Surrogate-model predictions

ML-estimated HSE06 predicts that Ag on Ti's site next to interstitial Na in rutile TiO2 has a binding energy of the +2 complex of 0.15 eV.
estimated r2SCAN gives Cr migration by the interstitial mechanism in HfZrO4 (Pc) (ordered ferroelectric, charge +4) a hopping barrier for long-range diffusion of 2.27 eV.
surrogate r2SCAN predicts that the +1 state of interstitial F atoms in Si2N2O (orthorhombic) has a migration barrier of 1.28 eV.
estimated HSE06 gives Ti on interstitial sites in the 0 charge state in ZnTe (zinc-blende) a long-range migration barrier of 0.83 eV.
surrogate r2SCAN gives Ni(i) [0] in ZnO (wurtzite) an activation energy for migration of 0.74 eV.
ML-HSE06 gives a nearest-neighbor pair of an extra, interstitial Cu atom and a vacancy on the B site in cubic BN a binding energy at E_F = the valence band's top of 2.67 eV.
ML-estimated HSE06 predicts that an Ag_La substitution next to C substituting for O in hexagonal La2O3 (remark: shallow levels aren't counted) has a thermodynamic charge transition level (0/-2) from the valence band of 3.49 eV.
ML-estimated HSE06 predicts that As on O's site next to Y on Hf's site in ferroelectric orthorhombic HfO2 has a neutral complex dissociation energy of 2.26 eV.
surrogate HSE06 gives Be on Mo's site next to Cl on S's site in bulk 2H-MoS2 (remark: shallow levels aren't counted) a transition level above valence band (-1/-2) of 0.87 eV.
surrogate HSE06 gives Pd in interstitial configuration in charge state +1 in AlN (P63mc) (wurtzite) a migration energy of 1.09 eV.
ML-predicted HSE06 predicts that H at an interstitial site directly beside the Li_i defect in α-quartz SiO2 (P3221) (remark: shallow levels aren't counted) has a transition level above valence band (+2/0) of 3.59 eV.
ML-HSE06 predicts that substitutional Br on the O site and Ge occupying one Al site side by side in alpha-Al2O3 (R-3c) (remark: shallow levels aren't counted) has a (+2/0) level measured from the valence band maximum of 4.91 eV.
estimated HSE06 gives As on Si's site next to interstitial Na in silicon (remark: shallow levels aren't counted) an energy of the +2/0 transition above the valence band top of 0.87 eV.
ML-predicted HSE06 gives a complex of titanium on the silicon site and zirconium replacing a silicon atom in β-Si3N4 (remark: shallow levels aren't counted) a position of the -2/-3 level above the VBM of 5.52 eV.
ML-HSE06 predicts that Cl occupying one O site paired with B on the In sublattice at nearest-neighbour distance in cubic In2O3 has a binding energy with pair and constituents neutral of 0.91 eV.
ML-predicted HSE06 gives a complex of Mn at a Ga site and a Zn_Ga substitution in beta-Ga2O3 an energy released by the reaction Mn_Ga(+1) + Zn_Ga(-1) → Mn_Ga–Zn_Ga(0) of 0.57 eV.
surrogate HSE06 predicts that the Cd_Ga-In_Ga complex in zinc-blende GaP has an energy gain upon Cd_Ga(-1) + In_Ga(0) → Cd_Ga–In_Ga(-1) of -0.01 eV.
ML-estimated HSE06 gives P on Y's site next to P on Y's site in cubic Y2O3 (Ia-3) a stabilization energy of the pair in P_Y(+2) + P_Y(+2) → P_Y–P_Y(+4) of 0.33 eV.
ML-predicted HSE06 gives the Ga monovacancy adjacent to the Ag_Ga substitutional defect in InGaZnO4 (P2/m) (an ordered alloy) a binding energy of the complex formed via Ag_Ga(-1) + v_Ga(0) → Ag_Ga–v_Ga(-1) of 1.16 eV.
ML-estimated r2SCAN predicts that interstitial Ta diffusion in Sc2O3 (Ia-3) (bixbyite, charge +2) has an activation energy for migration of 2.32 eV.
ML-predicted HSE06 predicts that a complex of Na at a Be site and substitutional Zr on the Be sublattice in wurtzite BeO has a binding energy (attraction positive) for Na_Be(-1) + Zr_Be(0) → Na_Be–Zr_Be(-1) of 0.51 eV.
ML-HSE06 predicts that the Cu interstitial and the Sr-on-Si substitution on neighbouring sites in 4H-SiC (P63mc) (remark: shallow levels aren't counted) has a transition level above valence band (0/-1) of 1.26 eV.
ML-predicted HSE06 gives K on Ge's site next to Na on Ge's site in rutile GeO2 (P42/mnm) a pair binding energy (K_Ge(0) + Na_Ge(-1) → K_Ge–Na_Ge(-1)) of 2.67 eV.
estimated HSE06 gives a complex of Cl replacing an O atom and Si substituting for O in Cu2O (Pn-3m) (remark: shallow levels aren't counted) a +1/-1 level relative to the VBM of 1.3 eV.